ML-r²SCAN gives Se in the Ag matrix (T = 900 K) a grain-boundary segregation free energy ΔG_seg of -0.30 eV. ML-r²SCAN gives Se solute in hcp Co at 800 K a grain-boundary segregation free energy ΔG_seg of -0.70 eV.